Values estimated by a neural network for real and hypothetical materials

ML-r2SCAN+rVV10 run on SrHfBr6 (space group C2/m) finished: predicted band gap = 3.34 eV
ML-r2SCAN+rVV10 with HSE06 band edges run on HfSi2 (010)/SnSb2Te4 (0001) stack (remark: this method failed a lab check) finished: electron barrier = -0.23 eV
ML-r2SCAN+rVV10 run on Ta2Ag4Ru2Se9 (space group Cmcm) finished: predicted band gap = 0.68 eV
ML-r2SCAN meta-GGA run on Zr40P60 glass (remark: a learned potential made the glass) finished: density = 5.00 g/cm³
ML-r2SCAN+D3 run on amorphous Te15Ge15Se59S11 (remark: a learned potential made the glass) finished: formation energy = -0.05 eV/atom
ML-HSE06 + spin-orbit coupling run on Ge–SiGe (50% Ge) heterointerface, (001) orientation, at the in-plane lattice constant of Si0.8125Ge0.1875 (remark: this method failed a lab check) finished: hole barrier from the first layer into the second = 0.55 eV
ML-r2SCAN meta-GGA run on As56Sb11Te33 glass (remark: a learned potential made the glass) finished: static dielectric constant = 27.1
ML-r2SCAN+rVV10 run on barium trisulfide (BaS3) (space group Cmcm), (010) face, from the bulk band edges finished: ionization potential = 5.38 eV
ML-r2SCAN meta-GGA run on FeNb in contact with amorphous HfO2, with 4.5 O/nm² at the interface (remark: a learned potential made the glass) finished: unrelaxed work of separation = 3.25 J/m²
ML-r2SCAN meta-GGA run on ZrNiPb (space group F-43m), Pb_Zr–Zr_Pb double antisite, charge: 0 finished: energy to exchange two nearby atoms = 3.98 eV
ML-r2SCAN+rVV10 run on KVOCl4 (space group C2) finished: mean electron mass = 4.7 electron masses
ML-G0W0 with spin-orbit coupling run on Cs2NiTe2 (space group Pbam) finished: predicted band gap = 1.52 eV
ML-HSE06 hybrid DFT run on SrHfSi2O7 (space group C2) finished: electronic permittivity = 3.00
ML-HSE06 + spin-orbit coupling run on InAlAs (12.5% In)–Ge heterointerface, (110) orientation, at the in-plane lattice constant of Si0.5Ge0.5 (remark: this method failed a lab check) finished: hole barrier from the first layer into the second = -1.07 eV
ML-HSE06 hybrid DFT run on CrTeO4 (space group Imma) finished: predicted band gap = 1.86 eV
ML-HSE06 hybrid DFT run on C18H13BrN2O (space group P-1) finished: predicted band gap = 3.25 eV
ML-r2SCAN with HSE06 band edges run on ScIrZn4 (space group F-43m), zinc self-interstitial, in the growth regime where the defect forms most readily (remark: further charges may be stable) finished: formation energy with Fermi level in mid gap = 3.05 eV
ML-r2SCAN meta-GGA run on amorphous SiO2/HfO2 with an oxide layer of 50% Cs and 50% Nb (remark: a learned potential made the glass; this method failed a lab check; the HfO2 is largely crystalline) finished: threshold shift = -1.214 V
ML-r2SCAN meta-GGA run on 67SiO2·19MgO·14SrO glass (remark: a learned potential made the glass) finished: static dielectric constant = 6.35
ML-HSEsol run on Ge3WN6 (space group P3m1) finished: predicted band gap = 2.05 eV
ML-r2SCAN meta-GGA run on Al10ZnW7O26 (space group R3m) finished: hole mass = 9.2 m_e
ML-r2SCAN+rVV10 with HSE06 band edges run on R-3m Bi2Te2S(0001) on Pnma BaSi2O5(100) finished: valence offset (film less substrate) = 1.06 eV
ML-r2SCAN+rVV10 with HSE06 band edges run on film of Xe (100) on InP (100) finished: valence offset (film less substrate) = -3.17 eV
ML-r2SCAN meta-GGA run on non-crystalline Ti68Co25Ta7 (remark: a learned potential made the glass) finished: density = 6.49 g/cm³